Machine-learning estimates, not calculations

polar orthorhombic HfO2, La_Hf-P_O complex
functional: surrogate HSE06
remark: shallow levels aren't counted
0/-2 ionization level above the VBM: 2.98 eV

4H-SiC, interstitial Fe atom and substitutional Ge on the Si site on neighbouring sites
functional: ML-HSE06
binding energy (Fermi level at the valence band's top): -0.07 eV